{"formula": "CuPd(110) deposited on BaO(001)", "xc": "ML-r2SCAN+rVV10", "remark": "this method failed a lab check", "interfacial cleavage energy [J/m^2]": 1.08}
{"formula": "La5S4Se", "sg": "P-4m2", "case": "(100) surface", "xc": "ML-r2SCAN", "specific surface energy [J/m^2]": 0.64}
{"formula": "Fr2HgO2", "sg": "R-3m, No. 166", "xc": "ML-r2SCAN", "bulk modulus B [GPa]": 21.8}
{"formula": "Y2FeMoO6", "sg": "P2_1/c, No. 14", "case": "hydrogen at an interstitial site", "xc": "ML-r2SCAN with HSE06 band edges", "remark": "further charges may be stable", "(+1/0) charge transition level above the VBM [eV]": 1.52}
{"formula": "SnNCl", "sg": "Pca21", "case": "(010) surface", "xc": "ML-r2SCAN", "ionization potential (IP) [eV]": 7.76}
{"formula": "amorphous (TiO2)0.734(Ta2O5)0.266", "xc": "ML-r2SCAN+rVV10", "remark": "a learned potential made the glass", "modulus of elasticity [GPa]": 105}
{"formula": "amorphous (Al2O3)0.77(HfO2)0.23", "xc": "ML-r2SCAN+rVV10", "remark": "a learned potential made the glass", "modulus of elasticity [GPa]": 161}
{"formula": "amorphous (ZrO2)0.629(Y2O3)0.143(HfO2)0.229", "xc": "ML-r2SCAN+rVV10", "remark": "a learned potential made the glass", "modulus of elasticity [GPa]": 136}
{"formula": "GaGe3C3N", "sg": "Pm", "case": "(010) surface", "xc": "ML-r2SCAN", "ionization potential (IP) [eV]": 5.21}
{"formula": "Ca8AgAu2", "sg": "Cm", "xc": "ML-r2SCAN", "room-temperature resistivity [μΩ-cm]": 37.4}
{"formula": "Al2B5Mo5Pd3", "sg": "C2221", "case": "Pd and Mo on each other's sites, charge: 0", "xc": "ML-r2SCAN", "site-exchange energy for two neighboring atoms [eV]": 1.76}
{"formula": "Sc6Ge2SiS3", "sg": "Cm", "xc": "ML-r2SCAN", "ΔEf [eV atom⁻¹]": -1.48}